Machine-learning estimates, not calculations

With ML-estimated r2SCAN+rVV10, we obtain for a film of Ca4Al6O13(100) [I-43m] on GeTe(11-20) [R3m] a work of separation of 0.52 J/m².
With ML-estimated r2SCAN+rVV10, we obtain for a film of TaSb2(20-1) [C2/m] on VRh3(100) [Pm-3m] a work of separation of 3.22 J/m².
With ML-estimated r2SCAN+rVV10, we obtain for a film of PtIn2(110) [Fm-3m] on HoTl(110) [Pm-3m] a work of separation of 2.07 J/m².
With ML-estimated r2SCAN+rVV10, we obtain for a film of W2B(001) [I4/mcm] on SnO2(100) [P4_2/mnm] (remark: this method failed a lab check: work of separation) a work of separation of 3.83 J/m².
Calculations on a film of LaPb3(100) [Pm-3m] on TaN(100) [Fm-3m] with ML-estimated r2SCAN+rVV10 yield a work of separation of 1.33 J/m².
Calculations on a film of Zr5Te4(110) [I4/m] on ThTe(100) [Pm-3m] with ML-estimated r2SCAN+rVV10 yield a work of separation of 2.16 J/m².
With ML-estimated r2SCAN+rVV10, we obtain for I41/amd Sn(110) on P63/mmc InSe(0001) (remark: this method failed a lab check: work of separation) a work of separation of 0.28 J/m².
Calculations on a film of Mo5Si3(101) [I4/mcm] on InNbO4(010) [P2/c] with ML-estimated r2SCAN+rVV10 (remark: this method failed a lab check: work of separation) yield a work of separation of 2.08 J/m².